Compound & Symmetry & Method & Total solar absorptance of an opaque surface [%] \\
\hline
rhombohedral Pd$_6$SnSe & R-3m, rhombohedral & ML-r²SCAN & 40.5 \\